Surrogate-model predictions for materials that may not exist (not calculations)

| formula | space group | method | remark | predicted band gap [eV] |
|---|---|---|---|---|
| Be<sub>4</sub>ThN<sub>4</sub> | I4<sub>1</sub>/amd, no. 141 | ML-HSEsol | - | 2.73 |
| Co<sub>3</sub>RhAl<sub>3</sub> | Pnma, no. 62 | ML-HSE | - | 0.00 |
| K12Ti11RuS30 | P1 | ML-HSE06 with spin-orbit coupling | - | 1.52 |
| Sc<sub>3</sub>FeO<sub>6</sub> | R-3, no. 148 | ML-HSE | - | 3.87 |
| TiTa<sub>2</sub>O<sub>3</sub> | P4/mmm, no. 123 | ML-HSE | - | 0.00 |
| Li2GeSeTe2 | Cmc21 | ML-HSE | - | 1.75 |
| YbRh<sub>2</sub>Ge<sub>2</sub> | I4/mmm, no. 139 | ML-HSE | - | 0.00 |
| Pb<sub>3</sub>P<sub>6</sub>O<sub>6</sub>N<sub>8</sub> | P-3, no. 147 | ML-HSE | - | 4.30 |
| Pr<sub>4</sub>RhSn<sub>3</sub> | Pmm2, no. 25 | ML-HSE | 4f levels left out | 0.00 |
| Cs3In2Cl6 | I4/mmm | ML-HSE | - | 0.00 |
| C<sub>20</sub>H<sub>12</sub>RhN<sub>8</sub>Ni | P-1, no. 2 | ML-HSE | - | 2.47 |
| AgGaPbTe4 | I-4 | ML-DD-r2SCANH with spin-orbit coupling | - | 0.63 |
| RbLi3Sb3Br3 | P4/mmm, #123 | ML-HSE | - | 0.64 |
| CaWC<sub>3</sub> | C2/m, no. 12 | ML-DD-RSH-CAM with spin-orbit coupling | - | 0.49 |
| GaAlTe2 | P-6m2 | ML-DD-r2SCANH with spin-orbit coupling | - | 1.31 |
| Ba2GaVN4 | Cmc21 | ML-HSE | - | 2.70 |
| Hf<sub>3</sub>Ir<sub>2</sub>Rh<sub>2</sub>As<sub>4</sub> | Pm, no. 6 | ML-HSE | - | 0.00 |
| Ra<sub>2</sub>Y<sub>3</sub>ZrSbO<sub>11</sub> | P3, no. 143 | ML-HSE | - | 5.10 |
| La<sub>2</sub>SrPtO<sub>6</sub> | P2<sub>1</sub>/c, no. 14 | ML-DD-r2SCANH with spin-orbit coupling | - | 4.51 |
| Hg3BeSe4 | I-42m | ML-HSEsol | - | 0.79 |
| Te<sub>2</sub>SeO<sub>9</sub> | P-3c1, no. 165 | ML-HSE | - | 2.24 |
| NaCd3GaS5 | P213 | ML-HSE | - | 2.63 |
| K3Mg6Be2PS12 | P4/m | ML-HSE | - | 2.92 |
| TiZn<sub>2</sub>Bi<sub>2</sub>B<sub>2</sub>O<sub>10</sub> | P-1, no. 2 | ML-GW (G0W0 from r2SCAN) | - | 4.74 |
| La<sub>3</sub>Sc<sub>5</sub>O<sub>12</sub> | Ia-3d, no. 230 | ML-DD-r2SCANH with spin-orbit coupling | - | 6.42 |
| Na<sub>4</sub>Li<sub>2</sub>GeIO<sub>8</sub> | C2/m, no. 12 | ML-HSE | - | 2.38 |
| Ag4BiIn3(SeO4)8 | C2/m | ML-HSE | - | 3.12 |
| Ca3N2 | R-3m | ML-HSE | - | 1.76 |
| ordered LiSi<sub>1.75</sub>Ge<sub>0.25</sub>N<sub>3</sub> | Cmc2<sub>1</sub>, no. 36 | an ML model of an optimally tuned hybrid | - | 6.56 |
| KCeLiAs<sub>2</sub> | P-3m1, no. 164 | ML-HSEsol | - | 1.40 |
| CsRb2CaBr5 | Immm | ML-HSE | - | 5.23 |
| SiSe2S | Pmmn | ML-HSE | - | 1.45 |